Output of a DFT surrogate for materials that may not exist.

According to ML-r2SCAN, a-(SiO₂)₀.₆₉₃(Ta₂O₅)₀.₂₇₅(P₂O₅)₀.₀₃₃ (remark: a learned potential made the glass) has an ε_s of 8.0.
According to ML-PBEsol+U, tetragonal CeMnPuO₆ (P4₂nm, #102) has an ε(0) of 25.1.
At the ML-r2SCAN level, CaMg₂/InP(110) shows an interfacial energy γ of -1.22 J m-2.
According to ML-r2SCAN, CuFePdS4 (P4122) has a predicted energy gap of 0.00 eV.
According to ML-r2SCAN+rVV10, a-(TiO₂)₀.₇₈₈(Nb₂O₅)₀.₁₇(Ta₂O₅)₀.₀₄₂ (remark: a learned potential made the glass) has a dens. of 4.46 g/cm3.
According to ML-r2SCAN with HSE06 band edges, a substitutional C impurity at the As site in rhombohedral CdGa₄As₄Se (R3m, #160) (remark: further charges may be stable) has a (0/-) CTL above the VBM of 0.03 eV.
According to ML-r2SCAN+rVV10, a (112̄0)-oriented surface of hexagonal RbBaBi (P6̄2m, #189) (from the bulk band edges) has an ionization potential of 2.24 eV.
According to ML-r2SCAN, PdCu₃/diamond(001) has an interfacial energy γ of 4.30 J m-2.
According to ML-r2SCAN, a dilute Mn solute in face-centered cubic rhodium has an E_sol relative to the pure solute element of -0.84 eV.
According to ML-r2SCAN+rVV10, a-Ge₂₅Si₁₇Se₅₈ (remark: a learned potential made the glass) has a dens. of 4.02 g/cm3.
According to ML-r2SCAN, Sr3Y2O6 (Cmce) (remark: without LO-TO splitting) has a maximum zone-center phonon frequency (no LO-TO splitting) of 607 1/cm.
According to ML-r2SCAN, a-HfSiO₄ with a largely disordered HfSr metal gate, with 2 O/nm² at the interface (remark: a learned potential made the glass; this method failed a lab check) has an effective work function of 3.62 eV.
According to ML-r2SCAN, a dilute Fe solute in Ti (P6/mmm) has an E_sol relative to the pure solute element of 0.57 eV.
At the ML-r2SCAN level, a (100)-oriented surface of orthorhombic TaZnGa (Amm2, #38) shows a work function of 4.35 eV.
At the ML-r2SCAN level, Sr2SnBiAs (P21/m) shows an ion-clamped dielectric constant (r²SCAN) of 11.4.
According to ML-r2SCAN+rVV10 with HSE06 band edges, a film of triclinic In₄Sn₃O₁₂(001) on orthorhombic ZnGeN₂(010) has an E_v(In₄Sn₃O₁₂) - E_v(ZnGeN₂) of -1.28 eV.